Crystal  Symmetry  Method  E$_{form}$ [eV per atom]
intermetallic Ba$_8$PdIn$_2$  C2/m, No. 12  ML-r2SCAN  -0.33